# Values estimated by a neural network for real and hypothetical materials (not simulated directly)

ML-r2SCAN meta-GGA predicts that a (100) slab of ScHg2Si (scandium mercury silicide) in No. 62 has a work function of 4.11 eV.
ML-r2SCAN meta-GGA gives double perovskite LiSr$_2$ReO$_6$ in I4/m, no. 87 a static dielectric constant ε$_0$ of 22.4.
ML-r2SCAN meta-GGA predicts that LuYGe$_2$ in Amm2, no. 38 has a K$_0$ of 88 GPa.
ML-r²SCAN+U gives FeCoReSnF$_{10}$ in R$\bar{3}$m, no. 166 an effective mass of electrons of 17.6 m_0.
ML-HSE06 hybrid DFT predicts that O vacancy in CsPO3NH3 in P63 (remark: further charges may be stable) has a donor level (1+/0) above E$_v$ of 2.47 eV.
ML-r2SCAN meta-GGA gives Li$_2$O$_2$ in P$\bar{6}$2m, no. 189 an ε$_∞$ of 2.70.
ML-r2SCAN meta-GGA predicts that glassy Hf-Zn-Al-O (cation ratio Hf:Zn:Al = 73:16:11) (remark: a learned potential made the glass) has a total dielectric constant (electronic + ionic) of 17.6.
ML-r2SCAN meta-GGA gives glassy Si-W-O (21 at.% W and 12 at.% O, balance Si, density 2.502 g/cm³) (remark: a learned potential made the glass) a total dielectric constant (electronic + ionic) of 17.6.
ML-r²SCAN+rVV10 predicts that CrAg$_2$S$_4$ (2L) (remark: this method failed a lab check) has a work of adhesion (W$_{ad}$) of 0.306 J/m².
ML-r²SCAN+U and HSE06 gives Ca$_5$Mn$_4$VSn$_2$O$_{13}$ in I$\bar{4}$m2, no. 119 an ε$_∞$ of 4.34.
ML-r²SCAN+rVV10 predicts that Cr(110) on Zr-ended ZrB2(0001) (aluminium diboride structure) (remark: this method failed a lab check) has a separation work of 4.30 J/m².
ML-r2SCAN meta-GGA predicts that SrBe$_6$Pd$_3$O$_{12}$ in P2/c, no. 13 has a rigidity modulus of 90 GPa.
ML-r2SCAN meta-GGA predicts that the (01$\bar{1}$2) surface plane of ordered K$_{1.75}$Cs$_{0.25}$Ni$_2$O$_3$ in R32, no. 155 has a γ$_{surf}$ of 0.46 J/m².
ML-r²SCAN with HSE06 band edges gives substitutional Sr on the Mg site in Mg$_2$In$_2$Se$_5$ in P$\bar{3}$m1, no. 164 (remark: further charges may be stable) an acceptor level (0/1−) above E$_v$ of 2.01 eV.
ML-r2SCAN meta-GGA gives InGeTaO6 in P42nm (at 300 K) an isotopically pure lattice thermal conductivity of 12.7 W/(m·K).
ML-r²SCAN and r²SCAN+rVV10 gives Rb$_9$Tl$_3$As$_4$O$_{16}$ in Cc, no. 9 an ε$_∞$ of 3.02.